Estimates, from a fitted model

ML-estimated volume per atom [Å³/atom]
EuAgAsS3: 22.9
Hf4CuGe4 (C2/m, monoclinic): 17.38
Cu2H4C5SBrO: 13.03
Gd0.98Bi0.02FeO3: 11.56
Cs2Sm6TiSi3O18: 14.57
Er5Re2O12: 12.84
V0.1Nb0.9Se2: 21.5
Li0.1Cu0.9HgSBr: 23.6
KErCr2O8: 15.00
BaY2BeO5: 12.94
LaO0.54H0.46ClSe2: 23.5
Tl4Cd3Sb2As8S20: 24.5
Pr2CoV2HO9: 12.19
Ca3Y2Se6O18: 14.85
EuSi: 25.3
Na4MnS4: 22.1
NaSbS3: 24.6
NaTbNiWBe6: 13.06
KPtC2N4HSb2: 18.01
Pr0.94Y0.06Cu2Ge2: 17.53
Hf(NiGe)6: 13.44
C3H5SP (P21/c, monoclinic): 12.05
CdZnAs2O7: 12.75
TbSi3Se: 19.73
Ni7P10I: 14.57
BaF4Rb2: 21.8
Nd4MnTe6O: 27.9
Sr3Cd6Si4TeO20: 13.49
Li4Ce6S11: 22.2
ordered Sr0.5Ca0.5Fe2O4: 13.55
Sr3ZnFe2O9: 12.00
K2TaH7: 13.02